Estimated by a model fitted to DFT

According to ML-HSE06, Sb migration by the interstitial mechanism in GeO2 in P3121 (α-quartz, charge +5) has a migration barrier of 1.58 eV.
At the ML-r2SCAN level, Au migration by the interstitial mechanism in InP in F-43m (zinc-blende, charge -1) shows a migration barrier of 0.71 eV.
According to ML-r2SCAN, migration of the Mn interstitial in zinc-blende BAs in F-43m (singly positive) has a migration barrier of 2.01 eV.
According to ML-HSE06, F migration by the vacancy mechanism in InGaAs2 in P-4m2 (ordered zinc-blende, on As's site, paired with a vacancy of As, charge -1) has a migration barrier of 2.46 eV.
According to ML-predicted r2SCAN, migration of the In interstitial in monoclinic HfO2 in P21/c (singly positive) has a migration barrier of 2.2 eV.
According to ML-estimated r2SCAN, migration of the Re interstitial in bulk 2H-WSe2 in P63/mmc (triply positive) has a migration barrier of 1.59 eV.
At the estimated r2SCAN level, Co migration by the interstitial mechanism in ZrO2 in P21/c (monoclinic, charge +3) shows a migration barrier of 3.44 eV.
At the ML-estimated HSE06 level, migration of the C interstitial in corundum Al2O3 in R-3c (doubly positive) shows a migration barrier of 3.32 eV.
At the ML-estimated r2SCAN level, migration of the Hf_C–V_C pair in 3C-SiC in F-43m (singly positive) shows a migration barrier of 5.73 eV.
According to ML-predicted r2SCAN, migration of the Sn interstitial in zinc-blende GaP in F-43m (net charge +4) has a migration barrier of 2.15 eV.
At the ML-predicted r2SCAN level, migration of the Cr_Ge–V_Ge pair in diamond-cubic Ge in Fd-3m (singly positive) shows a migration barrier of 1.04 eV.
At the ML-predicted r2SCAN level, Br migration by the interstitial mechanism in CaF2 in Fm-3m (fluorite-type, charge -1) shows a migration barrier of 0.87 eV.